Approximate values: calculated results with some random noise added.

The approximate hybrid DFT (HSE06) prediction for the energy at the top of the highest solute-atom jump of the sulfur–vacancy pair moving on the oxygen sublattice in θ-Al2O3 (charge state 0) (remark: At the highest saddle the closed shell isn't the lowest electronic state) is 3.7 eV.
Here the p-SBH for a film of tetragonal manganese aluminum (001) on orthorhombic copper antimony disulfide (001) (remark: this method failed a lab check: a barrier's change between two metals on one substrate) is given by approximate r²SCAN+rVV10 with HSE06 band edges as 1.03 eV.
As for the potassium-magnesium pair (K_i–Mg_Si) in α-quartz SiO2 (remark: the host may rearrange around Mg_Si–K_i(+1); Mg_Si–K_i(+1) may not be converged), the E(+/0) - E_VBM with approximate hybrid DFT (HSE06) comes out at about 2.2 eV.
Going by approximate hybrid DFT (HSE06), the binding energy for neutral defects (energy cost of separating the pair) for the magnesium-carbon pair (MgSi–CO) in α-quartz SiO2 (remark: the host may rearrange around Mg_Si(0)) should be 4.97 eV.
Turning to the cadmium selenide–Hg0.1875Zn0.8125Se0.125Te0.875 heterointerface (substrate: GaSb(001)), the approximate HSE06 + SOC conduction band offset of Hg0.1875Zn0.8125Se0.125Te0.875 with respect to CdSe amounts to about 0.7 eV.
Within the approximate DFT (r2SCAN) approximation, the ΔE_seg (bulk Si → interface) for Li (interstitial) at the boundary between the GaP layer and the underlying Si(001) (1.69 × 10¹⁴ atoms per square centimeter) takes the value 0.02 eV.
Next is a film of NbRh on 3C-SiC(100) (remark: this method failed its lab check), where approximate r²SCAN with HSE06 band edges puts the p-SBH at 1.36 eV.
Note on the yttrium-hafnium pair (YAl–HfAl) in corundum (Al2O3): binding energy for neutral defects (energy cost of separating the pair) with approximate hybrid DFT (HSE06) is about 0.55 eV.
For the W_sep of an orthorhombic Cu2MgSiSe4(110)/hexagonal aluminum nitride (10-10) stack, approximate r²SCAN+rVV10 yields 0.9 J m-2.
For boron interstitial migration in 3C-SiC (charge state +1) (remark: The lowest form's or the saddle's largest moves, in the smaller cell and then in HSE06, add up to over 0.8 Å, so HSE06's value is less sure), we find the approximate DFT (r2SCAN) migration barrier in all three dimensions to be 0.8 eV.
Within the approximate DFT (r2SCAN) approximation, the dopant energy at the interface relative to that in bulk Al0.5Ga0.5As for the Al0.5Ga0.5As/GaAs(001) heterostructure with an interfacial As atom replaced by Sb (1.56 × 10¹⁴ atoms per square centimeter) takes the value about -0.1 eV.
